Learned estimates of DFT results for known or invented materials:

With ML-r²SCAN+rVV10 with HSE06 band edges, we obtain for the CuPd(110)/zinc blende-type SiC(110) interface an n-type barrier height of 0.79 eV. With an ML model of a dielectric-dependent hybrid + spin-orbit coupling, we obtain for the CaHfO₃–KₓAg₁₋ₓNbO₃ (x = 0.5) heterointerface, strained to SrSnO₃ (001) (remark: this method failed a lab check) a ΔEv (CaHfO₃ relative to K₀.₅Ag₀.₅NbO₃) of -0.78 eV. With ML-r²SCAN+rVV10 with HSE06 band edges, we obtain for Au(001) on SrMoO4(112) (scheelite structure) an n-type barrier height of 1.73 eV. With ML-r²SCAN+rVV10, we obtain for amorphous Zn44Ga40Al16 oxide (remark: a learned potential made the glass) a density ρ of 4.93 g/cm3. With ML-r²SCAN, we obtain for Li₂MgO₂ (space group I4/mmm) (remark: without LO-TO splitting) a highest phonon wavenumber at q = 0 (without LO–TO splitting) of 684 cm⁻¹. With ML-r²SCAN, we obtain for the (001) GaP₄Y₈ surface (space group I4/m) a WF of 3.34 eV. Calculations on AlCa₆Ga₅Pd₄ (space group R-3m) with ML-r²SCAN yield an estimated E_gap of 0.00 eV. Calculations on cubic LiSbZn with ML-r²SCAN yield a mh of 0.265 m0. Calculations on a V_O center in C₂₀F₁₄O₂ (space group Cmc2₁) with ML-r²SCAN+rVV10 with HSE06 band edges (remark: further charges may be stable) yield a donor level (+1/0) above Ev of 0.60 eV. Calculations on the ZnO–AlₓGa₁₋ₓN (x = 0.3125) heterointerface, strained to GaN (0001) with ML-HSE06 + spin-orbit coupling (remark: this method failed a lab check) yield a ΔEc (Al₀.₃₁₂₅Ga₀.₆₈₇₅N relative to ZnO) of 0.73 eV. With ML-r²SCAN+rVV10, we obtain for Sn and Zn on each other's sites in ZnSnSb2 (space group I-42d) (charge: 0) an energy cost of swapping two nearby atoms of 0.55 eV. With ML-r²SCAN, we obtain for IrLaSi (space group P2₁3) an intrinsic resistivity at 300 K of 64 μΩ·cm. With ML-r²SCAN+rVV10, we obtain for a-Na–Si–O (36.7 at.% Na, 15 at.% Si and 48.3 at.% O) (remark: a learned potential made the glass) a density ρ of 2.65 g/cm3. With ML-r²SCAN on a learned potential's paths, we obtain for Mg migration by the interstitial mechanism in Mg2GeS4 (space group I-42m) (charge: 1, path: the easiest) an activation energy for migration of 0.81 eV. With ML-r²SCAN, we obtain for the (112) CFN₂Pr surface (space group Cmcm) (from the bulk band edges) (remark: 4f levels left out) an ionization energy of 5.49 eV. Calculations on a Cs₂PaF₇(001)/IrF₃(11-20) stack with ML-r²SCAN+rVV10 with HSE06 band edges yield a ΔEv (Cs₂PaF₇ relative to IrF₃) of -3.41 eV. With ML-r²SCAN, we obtain for the (111) AuBiPd₅ surface (space group P4/mmm) a WF of 4.70 eV. Calculations on a WSe₂(0001)/Sr₃Sn₂O₇(100) stack with ML-r²SCAN+rVV10 with HSE06 band edges yield a ΔEv (WSe₂ relative to Sr₃Sn₂O₇) of 0.69 eV. Calculations on LaDyTi3O9 (space group P-4m2) with ML-r²SCAN yield a formation energy per atom of -3.58 eV atom⁻¹. Calculations on a-GaSbTeS (atomic ratio Ga:Sb:Te:S = 15:34:43:8) with ML-r²SCAN+D3 (remark: a learned potential made the glass) yield a ΔE_form of -0.13 eV atom⁻¹. With ML-HSEsol, we obtain for Be₇P₁₆Sr₁₆Zn (space group Cc) a static dielectric constant ε0 of 15.1. Calculations on Zr4TcC2 (space group I4/mmm) with ML-PBEsol yield a bulk modulus B0 of 174 GPa. Calculations on O vacancy in Li2WO4·H2O (space group Ama2) (in the growth that favours it most) with ML-r²SCAN with HSE06 band edges (remark: further charges may be stable) yield a formation energy with the Fermi level at midgap of 2.21 eV. Calculations on AlNiTa₂V₁₄ (space group P2/m) with ML-r²SCAN yield a plasma frequency ωp of 2.64 eV.